Rough figures, taken from calculations and perturbed at random

Compound, Space group, Case, Method, Remark, Result
4H-SiC, P63mc, "P on C's site next to vanadium (V, which isn't a vacancy) on Si's site", approximate HSE, at or just beyond a band edge in HSE06, transition level below conduction band (0/-1) -0.77 eV
diamond cubic Si, Fd-3m, Sn on Si's site next to interstitial C, approximate HSE06, -, energy gain upon Sn_Si(0) + C_i(-1) → Sn_Si–C_i(-1) -0.04 eV
BAs, -, "interstitial W atom [0], zinc-blende", approximate r2SCAN, "In r2SCAN the search met a form with two or more host atoms on other elements' sites, 2.8 eV under the path's top", migration energy (in all three dimensions) 3.58 eV
wurtzite GaN, P63mc, O-on-N substitution immediately neighbouring a vacancy on the Ga sublattice, approximate HSE06, -, charge transition level (-1/-2) below the conduction band minimum 1.18 eV
"Hf0.5Zr0.5O2 in hafnia's polar orthorhombic form, with Hf and Zr in alternate (001) planes", -, nearest-neighbor pair of Sc replacing a Hf atom and a La_Hf substitution, approximate HSE06, the host may rearrange around La_Hf–Sc_Hf(0), fixed-charge binding energy (q = 0) 1.25 eV
"SiGe, ordered as zinc blende (the real alloy is random)", -, one P atom in place of a host Si atom next to the B-on-Ge substitution, approximate HSE06, P_Si(+1) can rearrange into a lower defect, "binding energy, neutral complex from neutral partners 0.99 eV"
baddeleyite (ZrO2), -, Al on Zr's site next to Ta on Zr's site, approximate HSE06, -, binding energy with the Fermi level at mid-gap 0.45 eV
β-Ga2O3, -, "extra, interstitial hydrogen atom beside a magnesium atom occupying a gallium site", approximate HSE06, -, position of the +1/0 level above the VBM 0.7 eV
Ge, Fd-3m, "diffusing Sb interstitials with charge +1, diamond-cubic", approximate r2SCAN, -, migration enthalpy (in all three dimensions) 1.16 eV
"hafnon, HfSiO4", -, Ti on Hf's site next to Y on Hf's site, approximate HSE06, -, binding energy with pair and constituents neutral 0.73 eV
A-type La2O3, -, Hf at a La site, approximate HSE06, -, +1/-1 ionization level above the VBM 4.68 eV
bixbyite In2O3, -, "nearest-neighbor pair of an extra, interstitial O atom and a Si atom occupying an In site", approximate HSE06, -, binding energy of the +1 complex 0.54 eV